Estimates from a network trained on simulations for real and hypothetical materials (not simulated directly)

[ML-r²SCANh] hexagonal SrErAl3SiO3N4 in P63mc: ε(0) = 11.6
[ML-DFT (r2SCAN)] monoclinic BaTeO3 in P21/m: ε(0) = 13.9
[ML-DFT (r2SCAN)] CuZn2GaSe4 in I-42m: ε(0) = 10.4
[ML-DFT (r2SCAN)] orthorhombic Rb2Ca3TiSi3GeO15 in Pmm2: ε(0) = 7.9
[ML-DFT (r2SCAN)] orthorhombic SrBe2Si2O7 in Pmn21: ε(0) = 9.3
[ML-PBEsol+U] Sc2ZnCd3Ir2O12 in P-1: ε(0) = 33.3
[ML-r²SCAN, with HSE06's ε∞] monoclinic MnCo4O8 in C2/m: ε(0) = 11.0
[ML-r²SCAN and r²SCAN+rVV10] Al3AsSe3 in Cm: ε(0) = 8.8
[ML-r²SCAN+U and HSE06] monoclinic Bi2Ge2O7 in P21/c: ε(0) = 20.5
[ML-DFT (r2SCAN)] monoclinic CsPb2Au2F11 in C2/c: ε(0) = 12.9
[ML-r²SCAN+U and HSE06] orthorhombic Cu2OF3 in Imma: ε(0) = 7.4
[ML-DFT (r2SCAN)] orthorhombic Pr2CaTi3O10 in Pca21: ε(0) = 77
[ML-r²SCAN and r²SCAN+rVV10] orthorhombic K2Te in Pnma: ε(0) = 7.2
[ML-r²SCAN and r²SCAN+rVV10] Ca2CdSb2 in Cmc21: ε(0) = 18.5
[ML-DFT (r2SCAN)] monoclinic La2MgRuO6 in P21/c: ε(0) = 22.0
[ML-DFT (r2SCAN)] cubic Sr2IrTaO6 in Fm-3m: ε(0) = 19.5
[ML-r²SCANh] rhombohedral Pr3DyO6 in R-3: ε(0) = 13.5
[ML-r²SCAN+U and HSE06] CaMo2O4 in I41/amd: ε(0) = 10.1
[ML-r²SCAN+U+rVV10 and HSE06] rhombohedral FeCl3 in R-3: ε(0) = 8.0
[ML-r²SCAN+rVV10 and HSE06] triclinic CaBi2F12 in P-1: ε(0) = 5.53
[ML-r²SCAN+U and HSE06] Ca5O12 in C2: ε(0) = 8.8
[ML-hybrid DFT (HSE06)] monoclinic Ni2CdSiTe3S in Cm: ε(0) = 12.8
[ML-DFT (r2SCAN)] orthorhombic RbAgSe4 in P212121: ε(0) = 9.6
[ML-DFT (r2SCAN)] H14C7N11O3 in P-1: ε(0) = 4.47